Estimates, from a fitted model

Columns: ML-estimated H_V [HV]; ML-estimated Debye temperature [K]; ML-estimated thermal conductivity [W/mK]; ML-estimated tensile modulus [GPa]
AlCu$_2$P: 424 349 40.3 130
Li$_3$Ni$_2$GeBr$_3$O$_{13}$: 381 374 1.62 72
Ti$_2$SAl: 394 521 22.8 180
Mn$_{2.66}$Rh$_5$B$_{1.8}$Sb$_{0.2}$: 652 353 13.1 220
P6$_3$/mmc AlMo$_4$C$_3$: 557 513 19.3 290
Na$_5$Mn$_2$Pt$_5$: 294 206 22.0 68
GdInB2O6: 764 489 6.7 170
Amm2 SrNC$_2$: 418 299 5.7 52
GdAl$_3$: 304 358 25.6 120
Ir$_6$SiZr$_2$: 1128 320 12.5 360
C2/m Pr$_2$(CN$_2$)$_3$: 556 378 4.49 100
Si$_6$P: 969 581 20.7 150
PrAl8Si4.12Au0.88: 530 398 23.1 110
NiSi$_4$: 962 552 33.0 180
Ti$_{0.4}$Zr$_{0.6}$B$_2$: 2368 1008 104 539
SrV2C: 668 379 14.7 140
Ag$_{0.063}$Cu$_{2.037}$Zn$_{1.03}$Ge$_{0.42}$Si$_{0.54}$Se$_4$: 321 264 1.53 74
GdTe$_{12}$: 100 155 4.46 40
Sb2Se2O9: 371 289 4.14 65
RbY$_2$CuS$_4$: 293 295 1.67 78
Ti2Al0.73Ga0.27C: 555 672 32.1 270
ErBIr$_3$: 1008 298 15.4 270
Mg$_{0.95}$Sr$_{0.05}$SiN$_2$: 1535 844 12.5 260
Cl$_2$O$_5$: 107 206 2.20 18
Zn$_{1.33}$Pt$_{0.67}$: 366 267 73 120
FeCo$_{1.59}$GeMo$_{0.41}$: 629 375 18.4 190
Pnma Bi$_3$Ru: 189 134 3.56 60
W0.92Pt0.08: 992 349 23.0 370
Mo$_{11}$Ge$_8$: 819 468 8.7 270
Sn$_{0.6}$Ga$_{0.4}$: 197 213 25.1 64
MgBi$_2$Pd: 159 157 19.0 48
IrF4: 389 212 3.33 43